Surrogate-model predictions (not first-principles results).

[ML-r²SCAN] AgIrTeO₆ [C2/c]: ZPE = 66.3 meV/atom
[ML-r²SCAN] Rb₂Na₉Al₃As₃P₆ [Pm]: ZPE = 33.4 meV/atom